* SrDy2Te4 in R-3m: ML-r2SCAN+rVV10 G 16 GPa
* Cu₈Mg₄Pb₄Te₁₅Cl in P4mm, No. 99: ML-PBEsol G 15 GPa
* Lu₂Si₂SnS₈ in Cmme, No. 67: ML-r2SCAN G 23 GPa
* Sr6Ca3Hf2Ag5F31 in P1: ML-r2SCAN+rVV10 G 27 GPa
* MgZr₂Sc₄InO₁₂ in R3m, No. 160: ML-r2SCAN G 67 GPa
* Hf₂Zr₄Co₃Ni₇Mo in Amm2, No. 38: ML-r2SCAN G 70 GPa
* Rh₂InP in P2₁/c, No. 14: ML-r2SCAN+rVV10 G 62 GPa
* K₆Ge₂O₇ in C2/m, No. 12: ML-r2SCAN+rVV10 G 21 GPa
* TmMn₁₂Nb₂Fe in R3̄m, No. 166: ML-PBEsol G 86 GPa
* BaSrTe₅BrCl in R3̄m, No. 166: ML-r2SCAN G 11 GPa
* NiAuZn in P2₁/m, No. 11: ML-r2SCAN G 37 GPa
* BaAgBiSe₃ in P2₁/m, No. 11: ML-r2SCAN+rVV10 G 21 GPa